Estimated by a model fitted to DFT

ML-r2SCAN+rVV10 run on Re (0001) coating on TiB (210) (remark: this method has passed no lab check, and failed one on pairs that react) finished: work of separation W_sep = 5.64 J/m²
ML-r2SCAN+rVV10 run on film of hcp Tl (0001) on cubic VH2 (110) finished: work of separation W_sep = 1.23 J/m²
ML-r2SCAN+rVV10 run on Cu3Au(111) on Si-ended Mo3Si(110) (A15 structure) (remark: this method has passed no lab check, and failed one on pairs that react) finished: work of separation W_sep = 2.81 J/m²
ML-r2SCAN+rVV10 run on Pt (111) coating on Li2O (110) (remark: this method failed a lab check: a work of adhesion's change between two substrates) finished: work of separation W_sep = 1.39 J/m²
ML-r2SCAN+rVV10 run on film of trigonal Ni2In3 (0001) on hexagonal ZrNi3 (0001) finished: work of separation W_sep = 2.78 J/m²
ML-r2SCAN+rVV10 run on film of perovskite CaSnO3 (100) on orthorhombic YF3 (010) finished: work of separation W_sep = 1.44 J/m²
ML-r2SCAN+rVV10 run on film of trigonal La2O3 (0001) on rhombohedral RbSmS2 (11-20) finished: work of separation W_sep = 0.89 J/m²
ML-r2SCAN+rVV10 run on film of hexagonal Sr (0001) on tetragonal Nb3Si2 (111) finished: work of separation W_sep = 1.88 J/m²
ML-r2SCAN+rVV10 run on film of A15 Nb3Au (100) on hexagonal BaAg5 (11-21) finished: work of separation W_sep = 2.73 J/m²
ML-r2SCAN+rVV10 run on film of orthorhombic MgTi2O5 (110) on rhombohedral AlF3 (01-12) finished: work of separation W_sep = 1.06 J/m²
ML-r2SCAN+rVV10 run on film of α-Ti2Se (100) on D03 Fe3Al (111) finished: work of separation W_sep = 3.46 J/m²
ML-r2SCAN+rVV10 run on P6/mmm ZrB2(0001) on Pnma FeB(110) finished: work of separation W_sep = 4.13 J/m²
ML-r2SCAN+rVV10 run on P4/mmm TaRu(101) on P63mc CdSe(10-10) (remark: this method failed a lab check: work of separation) finished: work of separation W_sep = 1.7 J/m²
ML-r2SCAN+rVV10 run on film of cubic ZrRu (100) on orthorhombic LaRh (001) finished: work of separation W_sep = 3.23 J/m²
ML-r2SCAN+rVV10 run on Fm-3m Cu(110) on Fm-3m Rb2TeCl6(110) (remark: this method failed a lab check: work of separation) finished: work of separation W_sep = 0.42 J/m²
ML-r2SCAN+rVV10 run on film of monoclinic Ni3Sn4 (001) on cubic FeCo (110) finished: work of separation W_sep = 3.07 J/m²
ML-r2SCAN+rVV10 run on film of orthorhombic SrNbO3 (010) on cubic BaO (100) (remark: this method failed a lab check: work of separation) finished: work of separation W_sep = 2.79 J/m²
ML-r2SCAN+rVV10 run on film of cubic SrMg (110) on orthorhombic Ba2ZnAs2 (110) (remark: this method failed a lab check: work of separation) finished: work of separation W_sep = 0.78 J/m²
ML-r2SCAN+rVV10 run on film of orthorhombic Sb2Se3 (100) on tetragonal ZnGeAs2 (110) finished: work of separation W_sep = 0.36 J/m²
ML-r2SCAN+rVV10 run on film of C49 ZrSi2 (010) on tetragonal Y2BiO2 (101) finished: work of separation W_sep = 2.03 J/m²
ML-r2SCAN+rVV10 run on film of trigonal PtSe2 (0001) on orthorhombic BiVO4 (001) (remark: this method failed a lab check: work of separation) finished: work of separation W_sep = 0.32 J/m²
ML-r2SCAN+rVV10 run on film of CsCl-type NdHg (100) on trigonal HfTe2 (0001) finished: work of separation W_sep = 1.41 J/m²
ML-r2SCAN+rVV10 run on film of orthorhombic BaCu2Se2 (100) on monoclinic In2Ge2O7 (110) finished: work of separation W_sep = 1.17 J/m²
ML-r2SCAN+rVV10 run on film of orthorhombic Pd2B (010) on rutile RuO2 (110) finished: work of separation W_sep = 2.46 J/m²